Using Hg0.8Bi0.2S? Its ML-estimated thermal conductivity is 0.192 W m⁻¹ K⁻¹.
The ML-estimated coefficient of thermal conductivity of CdSe0.95Te0.05 equals 4.19 W/(m K).
props['NiHoYLi2F10']['ML-estimated thermal conductivity'] = '0.030 W/(cm K)'
P-1 LaP2ClO4's room-temperature ML-estimated heat conductivity is 1.29 W/m·K.
Exercise 4. Use the fact that the ML-estimated thermal conductivity λ of Li4SeS is 6.3 W m⁻¹ K⁻¹.
Working with RbNi2Mo2H3O10? Remember its ML-estimated thermal conductivity is 3.1 W/(m K).